Crystal, Symmetry, Functional, Result
BaCr2S4, I41/amd, ML-r2SCAN+U, effective hole mass 3.11 m_0
C8H5N4NaO4, P-1, ML-r2SCAN+rVV10, effective hole mass 11.3 m_0
FeMnMgCl8, C2/m, ML-r2SCAN+U+rVV10, effective hole mass 4.0 m_0
Be13SiB18Se3O39, I-43m, ML-r²SCAN, effective hole mass 4.5 m_0
LuMoO4, P2/c, ML-r2SCAN+U, effective hole mass 4.6 m_0
Na2Ca2S3O12, Pbcn, ML-r²SCAN, effective hole mass 14.8 m_0
Ti2GeO6, Ibam, ML-r²SCAN, effective hole mass 3.8 m_0
BaSrMgTe3, Cmcm, ML-r2SCAN+rVV10, effective hole mass 0.80 m_0
BeYCsTe3, Cmcm, ML-r2SCAN+rVV10, effective hole mass 0.46 m_0
SrLa2ThN4, I4/mmm, ML-r²SCAN, effective hole mass 0.61 m_0
GaNiAg2F7 weberite, -, ML-r2SCAN+U, effective hole mass 19.4 m_0
OsCrCsO6, P312, ML-r²SCAN, effective hole mass 3.9 m_0
WBi2Na2SO10, C2/c, ML-r²SCAN, effective hole mass 2.94 m_0
TiAm2(PO4)2(TeO3)2, P-1, ML-r²SCAN, effective hole mass 27.1 m_0
PuKH2Br8, P-1, ML-r2SCAN+rVV10, effective hole mass 5.1 m_0
Cs2S2O6, P63mc, "ML-r2SCAN+rVV10, without spin-orbit coupling, averaged at 300 K, over all directions", direction-averaged hole mass 3.6 m_0